Estimates, from a fitted model

For each compound: ML-estimated lattice thermal conductivity [W/(m K)]; ML-estimated Debye temperature [K]; ML-estimated bulk modulus [GPa]; ML-estimated mean atomic volume [Å³]; ML-estimated thermal expansion coefficient [10⁻⁶/K]
LiLaO<sub>2</sub> = 2.50, 406, 101, 13.4, 15.3
Ho9Bi16Cl3 = 1.27, 152, 64, 28, 15.9
CRh<sub>3</sub> = 5.7, 381, 266, 12.0, 8.1
Tl2Fe2Bi2Se7 = 0.83, 145, 26.0, 27, 15.4
RhPdSn<sub>1.8</sub>Ge<sub>4.2</sub> = 1.97, 278, 109, 18.6, 14.0
PdSb2As = 2.67, 230, 87, 23, 12.3
OsP<sub>2.96</sub>Ir<sub>0.04</sub> = 18.0, 481, 193, 15.2, 5.6
BaCaSi<sub>2</sub> = 2.16, 305, 44.1, 28, 14.3
YbCd<sub>2</sub>Bi<sub>2</sub> = 1.64, 142, 43.5, 29, 16.4
Sb<sub>6</sub>NiPd = 2.07, 223, 85, 24, 12.7
SiAg<sub>3</sub>As<sub>7</sub> = 0.94, 235, 61, 22, 12.3
Ca<sub>3</sub>AsP<sub>2</sub> (space group P-62m) = 3.24, 363, 55, 25, 14.8
MnSnCu2Te4 = 2.56, 193, 46.2, 29, 8.2
Eu3Cd12Sb6P4 = 0.93, 185, 47.9, 26, 14.5
Pb0.86Sn0.14S (space group Pnma) = 0.68, 195, 42.2, 26, 19.6
BiS3Sb = 0.99, 197, 34.2, 25, 17.1